ML estimates for known or invented materials (not first-principles results).

Compound, Theory, Remark, n-type Schottky barrier height [eV]
hexagonal TaB2 (10-11)/orthorhombic Si2N2O (110), ML-r2SCAN+rVV10 with HSE06 band edges, this method failed a lab check, 3.96
CrSi2-type NbGe2 (10-10)/SnSe (100) (Pnma), ML-r2SCAN+rVV10 with HSE06 band edges, this method failed a lab check, 0.18
B1 NdTe (100)/chalcopyrite AgInTe2 (001), ML-r2SCAN+rVV10 with HSE06 band edges, this method failed a lab check; 4f levels left out, 0.33
cubic TiC (100)/orthorhombic perovskite NdGaO3 (001), ML-r2SCAN+rVV10 with HSE06 band edges, this method failed a lab check; 4f levels left out, 2.21
delafossite PtCoO2 (11-20)/t-ZrO2 (001), ML-r2SCAN+rVV10 with HSE06 band edges, this method failed a lab check, 2.17
hexagonal PtSn (10-11)/B1 MgO (100), ML-r2SCAN+rVV10 with HSE06 band edges, this method failed a lab check, 3.71
delafossite PtCoO2 (01-12)/rhombohedral RbPrSe2 (0001), ML-r2SCAN+rVV10 with HSE06 band edges, this method failed a lab check; 4f levels left out, 2.53
hexagonal Hf (10-10)/body-centered cubic Ag3PO4 (100), ML-r2SCAN+rVV10 with HSE06 band edges, this method failed a lab check, 0.06